Estimates, from a fitted model

For each compound: ML-estimated fundamental gap [eV]; ML-estimated bulk modulus [GPa]; ML-estimated thermal conductivity κ [W m⁻¹ K⁻¹]
AgP0.84Sb0.16S2: 2.3 29.9 0.457
Nd2GeO4(CO3): 5.3 120 1.54
GaAs0.92N0.08: 1.2 78 11.1
HgS0.9Se0.1: 1.2 53 0.62
ZnY2S4: 2.8 72 3.11
MnCu2TeO12 (space group P-31m, no. 162): 1.7 25.8 3.21
Cs2KGa2Sb3: 0.77 18.2 1.01
Ca2MgSi1.98Ge0.02O7 (space group P-421m, no. 113): 7.0 102 2.37
K2P4Cu3O14: 2.8 44.1 3.20
Al2SiTe3: 1.9 24.9 2.83
Rb0.1K1.9VCuS4: 1.9 23.7 1.36
P2Pb4Se6O21: 4.3 41.2 0.97
SrPr2B4O10: 5.9 121 2.14
Ga2S4.4Se0.6: 2.5 26.2 1.84
BaEu0.9Sm0.1Ti2O6: 2.2 149 2.22
CoInN2: 0.65 158 26.9
MgAlIn0.6Ga0.4Se4: 2.9 39.8 1.36
Ca8Al10B12O41: 6.7 92 4.61
MnCu2SiO4: 2.7 119 2.05
Ca0.95Ba0.05S: 4.4 62 8.9
Ba6Mg3Mo5S2O30: 3.5 63 1.90
Cu0.15Bi2Se2.76S0.24: 0.65 38.6 0.59
SrCaF4: 10.9 73 4.36
In0.98Al0.02P: 1.4 69 26.4